Estimated by a model fitted to DFT

Formula  Space group  Case  Theory  Result
rutile tin(IV) oxide  -  Si–Li defect pair (Si_{Sn}–Li_{i})  ML-HSE06 hybrid DFT  association energy (positive if bound) for Si_{Sn}^{•} + Li_{i}^{•} ⇌ (Si_{Sn}–Li_{i})^{••} 0.03 eV
baddeleyite-type hafnium dioxide  -  Li–Ti defect pair (LiHf–TiHf)  ML-estimated HSE06 hybrid DFT  association energy (positive if bound) for Fermi level at the host's own trapped hole's level 0.09 eV
4H-SiC  P63mc  F on C's site next to Ge on C's site  surrogate HSE06 hybrid DFT  association energy (positive if bound) for Fermi level at the conduction band minimum 1.2 eV
InGaZnO4  P2/m  Hf on In's site next to Li on In's site, an ordered alloy  ML-predicted HSE06 hybrid DFT  association energy (positive if bound) for Hf_{In}^{•} + Li_{In}^{×} ⇌ (Hf_{In}–Li_{In})^{•} 0.27 eV
gallium monophosphide (GaP)  -  Mo–Sc defect pair (MoGa–ScGa)  ML-predicted HSE06 hybrid DFT  association energy (positive if bound) for Mo_{Ga}^{×} + Sc_{Ga}^{×} ⇌ (Mo_{Ga}–Sc_{Ga})^{×} 0.12 eV
wurtzite ZnO  P63mc  interstitial Co next to interstitial F  surrogate HSE06 hybrid DFT  association energy (positive if bound) for neutral defects 2.71 eV
h-boron nitride  -  Re–vacancy defect pair (ReB–VN)  estimated HSE06 hybrid DFT  association energy (positive if bound) for Re_{B}^{•} + V_{N}^{•} ⇌ (Re_{B}–V_{N})^{••} 1.87 eV
rutile TiO2  P42/mnm  Mg on Ti's site next to Nb on Ti's site  surrogate HSE06 hybrid DFT  association energy (positive if bound) for Fermi level at the host's own trapped hole's level 0.14 eV